A fitted model's guesses for possibly hypothetical materials (not calculations)

When Sr9Tl3Cr2Pt26 (space group R3m) is calculated with ML-DFT-r2SCAN, the shear modulus G is 52 GPa.

We ran ML-DFT-r2SCAN on Gd2YN3 (space group P-3m1) and found that its shear modulus G is 116 GPa.

We ran ML-r2SCAN+rVV10 on Tl4BaSe7 (space group Pc) and found that its shear modulus G is 8.5 GPa.

We ran ML-r2SCAN+U on CaGa2Sb2Ir2O16 (space group P6_3mc) and found that its shear modulus G is 57 GPa.

When Ni4VC (space group Imma) is calculated with ML-DFT-r2SCAN, the shear modulus G is 80 GPa.

We ran ML-DFT-r2SCAN on Co3SiGe (space group P6/mmm) and found that its shear modulus G is 94 GPa.

When LiSc2PSe2 (space group P-3m1) is calculated with ML-r2SCAN+rVV10, the shear modulus G is 46.7 GPa.

We ran ML-DFT-r2SCAN on MgZrF6 (magnesium hexafluorozirconate) (space group P312) and found that its shear modulus G is 36.9 GPa.

We ran ML-DFT-r2SCAN on ScThPd6 (space group P4/mmm) and found that its shear modulus G is 66 GPa.

We ran ML-DFT-r2SCAN on Ba9La3Si4Ge8 (space group P-1) and found that its shear modulus G is 23.8 GPa.

We ran ML-DFT-r2SCAN on NiLa3 (space group Pmmn) and found that its shear modulus G is 12.7 GPa.

We ran ML-DFT-r2SCAN on NaIn4Ag3W8O32 (space group P2/c) and found that its shear modulus G is 39.9 GPa.